Approximate values: calculated results with some random noise added.

The approximate hybrid DFT (HSE06) number for the association energy for Fermi level at the conduction band minimum (energy released on pairing) of a Si-for-Al substitution complexed with a Sc-for-Al substitution (SiAl–ScAl) in wurtzite AlN (#186) is about 1.1 eV.
We consider vacancy-mediated C diffusion on the O sublattice in zircon-type ZrSiO4 (charge state -2), for which the approximate hybrid DFT (HSE06) highest transition state energy for dopant hopping is 4.29 eV.
Checked the approximate hybrid DFT (HSE06) association energy for neutral defects (energy released on pairing) for interstitial H complexed with a Si-on-C antisite defect (H_i–Si_C) in 4H-SiC (#186) and got about 0.44 eV.
For cubic RbGeI3(110)/cubic AlAs(110), we find the approximate r2SCAN+rVV10 with HSE06 band edges band offset CBM(RbGeI3) − CBM(AlAs) to be about -1.75 eV.
Approximate r2SCAN+rVV10 with HSE06 band edges band offset VBM(Ba3In2O6) − VBM(BaHBr) for tetragonal Ba3In2O6(001)/tetragonal BaHBr(001): about 1.23 eV.
The approximate r2SCAN+rVV10 with HSE06 band edges prediction for the band offset CBM(KI) − CBM(In2O3) of cubic KI(110)/cubic In2O3(110) is 2.51 eV.
Modelling As on Ge's site next to Ga on Ge's site in diamond-cubic Ge (Fd-3m) with approximate DFT (r2SCAN), one finds that the lowest total energy found for defects 5.68 Å apart minus that of the nearest pair in the 0 charge state is 0.4 eV.
Next is As replacing N at the interface between Al0.25Ga0.75N and the GaN(0001) substrate (impurity sheet density 0.71×10¹⁴ cm⁻²), where approximate DFT (r2SCAN) puts the band offset shift (Al0.25Ga0.75N − GaN) at about -0.08 eV.
As for a Fe-for-Ga substitution complexed with an Al-for-Ga substitution (FeGa–AlGa) in beta-Ga2O3 (#12), the association energy for Al_Ga^0 + Fe_Ga^+ ⇌ (Al_Ga–Fe_Ga)^+ (energy released on pairing) with approximate DFT (r2SCAN) comes out at -0.28 eV.
Estimated 3D migration barrier for In migration by the interstitial mechanism in Y3Al5O12 (Ia-3d, garnet, charge +3) (approximate DFT (r2SCAN)): 1.27 eV.
For reference, the approximate r2SCAN+rVV10 with HSE06 band edges band offset VBM(GaS) − VBM(HfS2) for the 2D heterostructure HfS2/GaS (remark: this method failed a lab check: barrier for holes) is about -0.30 eV.
Question: For As_Si at the a-Ti0.50Si0.50/Si contact (plane 3, site 4, 4 Si neighbours, sample 17), what is the segregation energy with respect to a bulk site in approximate HSE06+SOC? Answer: about -0.4 eV.
According to approximate DFT (r2SCAN), the acceptor ionization energy (0/-) for a Nb-for-Zr substitution complexed with a Hf-for-Zr substitution (NbZr–HfZr) in m-ZrO2 equals about 4.12 eV.
The approximate HSE06+SOC functional places the change in n-type Schottky barrier height for In for Ge in plane 3 (site 3, with 2 Ge and 2 Si as neighbours) at a contact of amorphous Ti0.50(Si,Ge)0.50 on Si0.5Ge0.5, sample 10 at 0.2 eV.
